interface of GaAs with Si on a (001) Si0.78125Ge0.21875 substrate
functional: ML-HSE06 + SOC
remark: this method failed a lab check
barrier height for electrons going from GaAs to Si: -0.50 eV

In0.4375Al0.1875Ga0.375P/Zn0.9375Mg0.0625Se on GaAs(001)
functional: ML-HSE06 + SOC
remark: this method failed a lab check
barrier height for electrons going from In0.4375Al0.1875Ga0.375P to Zn0.9375Mg0.0625Se: -0.20 eV

interface of InGaAs (In content 18.75%) with GaAsSb (Sb content 12.5%) on a (001) GaAs substrate
functional: ML-HSE06 + SOC
remark: this method failed a lab check
barrier height for electrons going from In0.1875Ga0.8125As to GaAs0.875Sb0.125: 0.16 eV

interface of In0.5Al0.5As0.75Sb0.25 with Al0.3125Ga0.6875As0.0625Sb0.9375 on a (110) GaSb substrate
functional: ML-HSE06 + SOC
remark: this method failed a lab check
barrier height for electrons going from In0.5Al0.5As0.75Sb0.25 to Al0.3125Ga0.6875As0.0625Sb0.9375: 0.57 eV

GaAs0.9375Sb0.0625/AlAs0.25Sb0.75 on In0.375Ga0.625As(001)
functional: ML-HSE06 + SOC
remark: this method failed a lab check
barrier height for electrons going from GaAs0.9375Sb0.0625 to AlAs0.25Sb0.75: 0.50 eV

In0.5Ga0.5As0.0625Sb0.9375/AlSb on InAs(001)
functional: ML-HSE06 + SOC
remark: this method failed a lab check
barrier height for electrons going from In0.5Ga0.5As0.0625Sb0.9375 to AlSb: 0.58 eV

interface of GaAs with In0.3125Al0.6875As0.3125P0.6875 on a (001) InP substrate
functional: ML-HSE06 + SOC
remark: this method failed a lab check
barrier height for electrons going from GaAs to In0.3125Al0.6875As0.3125P0.6875: 0.35 eV

interface of Si with SiGe (Ge content 18.75%) on a (110) Ge substrate
functional: ML-HSE06 + SOC
remark: this method failed a lab check
barrier height for electrons going from Si to Si0.8125Ge0.1875: 0.11 eV

In0.9375Ga0.0625As/Hg0.6875Cd0.3125S on InP(001)
functional: ML-HSE06 + SOC
remark: this method failed a lab check
barrier height for electrons going from In0.9375Ga0.0625As to Hg0.6875Cd0.3125S: -0.35 eV

interface of MgZnO (Mg content 18.75%) with InAlN (In content 25%) on a (10−10) Al0.1875Ga0.8125N substrate
functional: ML-HSE06 + SOC
remark: this method failed a lab check
barrier height for electrons going from Mg0.1875Zn0.8125O to In0.25Al0.75N: 0.15 eV

interface of MgSSe (Se content 18.75%) with GaAs on a (110) AlP0.375Sb0.625 substrate
functional: ML-HSE06 + SOC
remark: this method failed a lab check
barrier height for electrons going from MgS0.8125Se0.1875 to GaAs: -0.90 eV

interface of AlGaN (Al content 12.5%) with InAlN (In content 12.5%) on a (0001) ZnO substrate
functional: ML-HSE06 + SOC
remark: this method failed a lab check
barrier height for electrons going from Al0.125Ga0.875N to In0.125Al0.875N: 0.54 eV

interface of InGaP (In content 18.75%) with InP on a (001) GaAs substrate
functional: ML-HSE06 + SOC
remark: this method failed a lab check
barrier height for electrons going from In0.1875Ga0.8125P to InP: -0.36 eV

Al0.5625Ga0.4375As/In0.125Ga0.875As on GaAs(001)
functional: ML-HSE06 + SOC
remark: this method failed a lab check
barrier height for electrons going from Al0.5625Ga0.4375As to In0.125Ga0.875As: -0.48 eV

CdSe/Hg0.25Zn0.5Cd0.25Te on ZnTe(001)
functional: ML-HSE06 + SOC
remark: this method failed a lab check
barrier height for electrons going from CdSe to Hg0.25Zn0.5Cd0.25Te: 0.68 eV

interface of GaAsP (P content 68.75%) with GaAsP (P content 62.5%) on a (110) ZnSe substrate
functional: ML-HSE06 + SOC
remark: this method failed a lab check
barrier height for electrons going from GaAs0.3125P0.6875 to GaAs0.375P0.625: 0.02 eV